Task: estimate the ML-HSE06 result for Cs3CdO2F2 in Pmma.
Answer: estimated band gap 2.10 eV

Q: What does ML-HSE06 give for La4Cu3GdO12 in P-1?
A: The estimated band gap is 1.64 eV.

Q: What does ML-HSE06 give for MgNi8Zn11Pd4 in Imm2?
A: The estimated band gap is 0.00 eV.

Q: What does ML-HSE06 give for Yb3Fe5O12 in Ia-3d?
A: The estimated band gap is 3.42 eV.

Task: estimate the ML-HSE06 result for Co6Pd3Se8 in R-3m.
Answer: estimated band gap 0.00 eV

Q: What does ML-HSE06 give for Ba2V3O8(OH) in P21/m?
A: The estimated band gap is 3.28 eV.

Q: What does ML-HSE06 give for SbNiO4 in Cmmm?
A: The estimated band gap is 1.10 eV.

Q: What does ML-HSE06 give for K3PrHgSeS2 in R-3m (remark: 4f levels left out)?
A: The estimated band gap is 2.45 eV.

Task: estimate the ML-HSE06 result for Ag2HfTiO5 in P-1.
Answer: estimated band gap 3.03 eV

Q: What does ML-HSE06 give for BaSr2Hf4O11 in Cmmm?
A: The estimated band gap is 5.37 eV.

Q: What does ML-HSE06 give for K2Ag3Cl8 in P4/mmm?
A: The estimated band gap is 0.00 eV.

Task: estimate the ML-HSE06 result for SrMg2Ca2Sn2 in R-3m.
Answer: estimated band gap 0.00 eV

Q: What does ML-HSE06 give for AgYbV2O7 in P21/c?
A: The estimated band gap is 3.30 eV.

Task: estimate the ML-HSE06 result for Li2Ga2C3 in P1.
Answer: estimated band gap 0.08 eV

Task: estimate the ML-HSE06 result for CoAsP3Ru3Se2 in Pmn21.
Answer: estimated band gap 0.00 eV

Q: What does ML-HSE06 give for B22H34MnMo6O12 in P-1?
A: The estimated band gap is 2.40 eV.

Task: estimate the ML-HSE06 result for K2LaMn3Te4Se4 in P1.
Answer: estimated band gap 0.00 eV

Q: What does ML-HSE06 give for Mg25PbSe27 in I4mm?
A: The estimated band gap is 0.99 eV.

Q: What does ML-HSE06 give for CsKRbLiOs4O16 in C2/m?
A: The estimated band gap is 1.36 eV.

Task: estimate the ML-HSE06 result for BiBe2SbO6 in R3.
Answer: estimated band gap 4.32 eV

Q: What does ML-HSE06 give for BiPdPbO in P4/nmm?
A: The estimated band gap is 0.00 eV.

Task: estimate the ML-HSE06 result for CeCrTeO6 in P-4.
Answer: estimated band gap 2.53 eV

Task: estimate the ML-QSGW result for NaAlP2S6 in P-31c.
Answer: estimated band gap 5.05 eV

Task: estimate the ML-HSE06 result for Li4UO5 in I4/m.
Answer: estimated band gap 4.00 eV